amorphous Zr–Pb–O (32 at.% Zr, 2 at.% Pb and 66 at.% O) | ML-r²SCAN (remark: a learned potential made the glass) | DC dielectric constant: 24
amorphous Al–Si–O–N (38.3 at.% Al, 5.2 at.% Si, 33.9 at.% O and 22.6 at.% N) | ML-r²SCAN (remark: a learned potential made the glass) | DC dielectric constant: 9
amorphous Nb–Ti–W–O (15.4 at.% Nb, 13.3 at.% Ti, 1.5 at.% W and 69.7 at.% O) | ML-r²SCAN (remark: a learned potential made the glass) | DC dielectric constant: 26
amorphous Ti–Y–Ba–Si–O (14.6 at.% Ti, 11.2 at.% Y, 6.3 at.% Ba, 5.2 at.% Si and 62.7 at.% O) | ML-r²SCAN (remark: a learned potential made the glass) | DC dielectric constant: 17